Estimates, from a fitted model

Each compound, then its ML-estimated band gap [electron-volts]
K1.4Rb0.6O: 2.84
Ba13Dy8Ca4Pt4S37: 1.83
K2Sb: 0.76
Ta0.94Nb0.06Cl5: 3.06
Sr2MnPbO6: 1.60
Sr4Ge3S9Cl2: 2.92
orthorhombic CsPbBr0.26Cl2.74 (Pnma): 2.85
NaYb(SeO3)2: 3.55